Learned estimates of DFT results (not calculations)

Crystal & Space group & Case & Theory & Remark & Result \\
\hline
SmCr$_3$Si$_3$ & R-3c, rhombohedral & - & ML-r2SCAN & - & bulk elastic modulus 102 GPa \\
Mg$_3$Mn$_3$Te$_2$O$_{16}$ & Cm, monoclinic & - & ML-r2SCAN+U & - & hole eff. mass 7 m_0 \\
Imm2 Cu2SnTe3(010) on P42/nmc ZrO2(001) & - & - & ML-r2SCAN+rVV10 & this method failed a lab check & work of interfacial separation 0.3 J/m2 \\
amorphous zirconia with an IrCo metal gate & - & - & ML-r2SCAN & a learned potential made the glass & rigid work of separation 2.2 J/m2 \\
In4GaAs5 & I-4 & (121) surface, from the bulk band edges & ML-r2SCAN & - & ionisation energy 5.1 eV \\
Sc$_2$GaVO$_6$ & P1, triclinic & - & ML-r2SCAN+U & - & bulk elastic modulus 195 GPa \\
YFe2OsB2 & R-3m & - & ML-r2SCAN & - & bulk elastic modulus 182 GPa \\
ML tin disulfide on an osmium(0001) electrode & - & - & ML-r2SCAN+rVV10 with HSE06 band edges & this method failed a lab check & electron barrier height 0.8 eV \\
ordered Cs$_2$K$_{1.5}$Na$_{1.5}$AgSb$_2$ & R-3m, rhombohedral & - & ML-r2SCAN+rVV10 & - & hole eff. mass 1.7 m_0 \\
ordered Cs$_{0.5}$K$_{0.5}$MgAs & P4mm, tetragonal & - & ML-r2SCAN+rVV10 & - & bulk elastic modulus 27 GPa \\
C$_5$H$_6$AgClN$_2$O$_4$ & P-1, triclinic & - & ML-r2SCAN+rVV10 & - & estimated band gap 2.9 eV \\
Ba$_2$GaCu$_4$As$_3$O$_{16}$ & P2$_1$/c, monoclinic & V$_\text{O}$ & ML-HSE06 & further charges may be stable & (0/-) thermodynamic transition level above the valence band edge 1.8 eV \\
La$_6$Mg$_3$BeO$_{14}$ & P2$_1$, monoclinic & - & ML-r2SCAN & - & hole eff. mass 4 m_0 \\
Im-3m Fe(110) on Fm-3m K2S(110), fit 2 & - & - & ML-r2SCAN+rVV10 with HSE06 band edges & this method failed a lab check & electron barrier height 0.3 eV \\
monolayer PdSe2 on TiN(100) & - & - & ML-r2SCAN+rVV10 & - & unrelaxed W$_{sep}$ 1.4 J/m2 \\
GeO$_2$ & P4$_2$/mnm, tetragonal & Al$_\text{Ge}$ & ML-r2SCAN with HSE06 band edges & further charges may be stable & (0/-) thermodynamic transition level above the valence band edge 0.7 eV \\
WSeS & P-6m2 & Nb on W's site & ML-r2SCAN+rVV10 with HSE06 band edges & further charges may be stable & (0/-) thermodynamic transition level above the valence band edge 0.1 eV \\
NpOCl$_3$ & P4$_2$/mnm, tetragonal & - & ML-r2SCAN+rVV10 & - & shear modulus μ 13 GPa \\
S$_{45}$As$_{28}$Se$_{12}$Si$_{11}$Ge$_4$ glass & - & - & ML-r2SCAN+D3 & a learned potential made the glass & formation energy E$_f$ -0.2 eV per atom \\
Mg$_2$ZnCd$_2$WO$_8$ & P2$_1$/c, monoclinic & - & ML-r2SCAN+U & - & shear modulus μ 63 GPa \\
rhenium(0001)–sodium tantalate (001) (orthorhombic perovskite structure) interface & - & - & ML-r2SCAN+rVV10 with HSE06 band edges & - & electron barrier height 0.3 eV \\
V$_5$Ge$_2$B (111) & I4/mcm, tetragonal & - & ML-r2SCAN & - & surface energy per unit area 2.4 J/m2 \\
amorphous hafnium silicate with a crystalline molybdenum mononitride metal gate & - & - & ML-r2SCAN & a learned potential made the glass; this method failed a lab check & metal gate effective work function 4.4 eV \\
TiO$_2$-SiO$_2$-GeO$_2$ glass (molar ratio 75:16:9) & - & - & ML-r2SCAN+rVV10 & a learned potential made the glass & dens. 3.6 g/cm³ \\
SrNd$_2$Se$_4$ (312) & I-42d, tetragonal & - & ML-r2SCAN+rVV10 & - & surface energy per unit area 0.8 J/m2 \\
Rb$_3$Ta$_3$W$_{13}$S$_{32}$ & P-6, hexagonal & Ta$_\text{S}$, optimal growth conditions for forming the defect & ML-r2SCAN+rVV10 with HSE06 band edges & further charges may be stable & ΔH$_f$ (E$_F$ = E$_{VBM}$ + E$_g$/2) 4.5 eV \\
Mn$_9$Zn$_9$AlSi$_8$ & Pmc2$_1$, orthorhombic & - & ML-r2SCAN & - & formation enthalpy -0.1 eV per atom \\
Re$_2$P on silicon(111) & - & - & ML-r2SCAN & - & interfacial energy γ 1.1 J/m2 \\
Na$_6$Sn$_2$Ge$_3$TeP$_6$ & Cm, monoclinic & Al$_\text{P}$ & ML-r2SCAN with HSE06 band edges & further charges may be stable & (0/-) thermodynamic transition level above the valence band edge 0.7 eV \\
VZn$_7$ & Fm-3m, cubic & - & ML-r2SCAN & - & formation enthalpy 0.0 eV per atom \\
Al$_2$O$_3$-Y$_2$O$_3$-HfO$_2$-TiO$_2$ glass (molar ratio 46.3:19:24.8:9.9) & - & - & ML-r2SCAN & a learned potential made the glass & static relative permittivity 14 \\
Lu$_6$Al$_2$C & C2/m, monoclinic & - & ML-r2SCAN, quasi-harmonic to first order & - & average linear CTE at room temperature (r2SCAN) 9 ×10⁻⁶ K⁻¹ \\